These calculated values have been blurred a little, so none is exact

With approximate HSE06, we obtain for Mg occupying one Ga site as a nearest neighbour of the Si_Ga substitutional defect in wurtzite GaN a binding energy for all-neutral constituents of 3.62 eV.
With approximate HSE06, we obtain for B on the Si site next to P on the Si site in α-quartz SiO2 (remark: the host may rearrange around B_Si–P_Si(-2)) a pair binding energy (B_Si(-1) + P_Si(-1) → B_Si–P_Si(-2)) of -0.36 eV.
With approximate HSE06, we obtain for Na occupying one Zn site in the first coordination shell of interstitial H in zinc-blende ZnS (space group F-43m) an energy released by the reaction Na_Zn(-1) + H_i(-1) → Na_Zn–H_i(-2) of -0.07 eV.
Calculations on magnesium at a hafnium site beside a C_O substitution in HfZrO4 (space group Pc) (an ordered alloy) with approximate HSE06 (remark: the host may rearrange around Mg_Hf(0)) yield a binding energy with pair and constituents neutral of 5.28 eV.
Calculations on N in interstitial configuration in charge state +3 in β-Ga2O3 with approximate r2SCAN yield an activation energy for migration (along [0 1 0]) of 1.02 eV.
With approximate HSE06, we obtain for F at an interstitial site and Y at a site normally held by Hf on neighbouring sites in monoclinic HfO2 (remark: Y_Hf–F_i(+1) can rearrange into a lower defect; Y_Hf–F_i(+1) is lower with its parts further apart; the host may rearrange around Y_Hf–F_i(+1); a lower state of Y_Hf–F_i(+1) may be missing; Y_Hf–F_i can rearrange into a lower defect; F_i(+1) can rearrange into a lower defect; F_i can rearrange into a lower defect) an energy gain upon Y_Hf(0) + F_i(+1) → Y_Hf–F_i(+1) of 0.78 eV.
With approximate HSE06, we obtain for the Ga_Si-Si_i pair in diamond cubic Si (remark: Ga_Si–Si_i(+1) has rearranged away from the named sites) a neutral-state association energy of 1.8 eV.
With approximate r2SCAN, we obtain for interstitially diffusing Mn [+2] in InGaAs2 (space group P-4m2) (ordered zinc-blende, unpaired electrons: 5) a kinetic barrier to long-range diffusion (within the (0 0 1) plane) of 0.6 eV.
Calculations on the C_Si-P_Ge complex in zinc-blende SiGe (space group F-43m) (an ordered alloy) with approximate HSE06 (remark: C_Si–P_Ge(0) can rearrange into a lower defect; C_Si(0) can rearrange into a lower defect) yield a binding energy associated with C_Si(0) + P_Ge(+1) + e⁻ → C_Si–P_Ge(0) of 0.19 eV.
Calculations on an O atom occupying a C site next to a F interstitial in 4H-SiC (space group P63mc) with approximate HSE06 yield a fixed-charge binding energy for O_C(+1) + F_i(-1) → O_C–F_i(0) of 1.88 eV.
Calculations on mobile interstitial Mn carrying total charge +2 in Al2O3 (space group C2/m) (θ-phase, unpaired electrons: 5) with approximate r2SCAN yield a diffusion barrier (along [0 1 0]) of 1.3 eV.
Calculations on Fe migration by the vacancy mechanism in GaAs (space group F-43m) (zinc-blende, on Ga's site, paired with a vacancy of Ga, charge -3, unpaired electrons: 5) with approximate r2SCAN yield an activation energy for migration (in all three dimensions) of 1.68 eV.
Calculations on a Ga_Ge substitution next to Si on the Ge site in germanium with approximate HSE06 yield a binding energy for Ga_Ge(-1) + Si_Ge(0) → Ga_Ge–Si_Ge(-1) of 0.03 eV.
Calculations on an interstitial F atom with Nb substituting for Zr as its nearest neighbour in monoclinic ZrO2 (space group P21/c) with approximate HSE06 (remark: Nb_Zr–F_i can rearrange into a lower defect; F_i can rearrange into a lower defect) yield a binding energy (positive if they attract) (Nb_Zr(-1) + F_i(-1) → Nb_Zr–F_i(-2)) of 0.33 eV.
With approximate HSE06, we obtain for Ge on the C sublattice next to a vacant C site in diamond a ε(0/-1) − E_V of 1.88 eV.
Calculations on Sc on Al's site next to a vacancy of N in wurtzite AlN (space group P63mc) with approximate HSE06 yield a binding energy (positive if they attract) (Sc_Al(0) + v_N(0) → Sc_Al–v_N(0)) of 0.98 eV.